Surrogate-model predictions

β-Zr2N2S(0001) with a hcp Lu(0001) overlayer
functional: estimated r2SCAN+rVV10
remark: this method failed a lab check: work of separation
work of separation: 3.56 J/m2

Pm-3n Nb3Pt(110) on Fm-3m LiCl(100)
functional: estimated r2SCAN+rVV10
remark: this method failed a lab check: work of separation
work of separation: 0.75 J/m2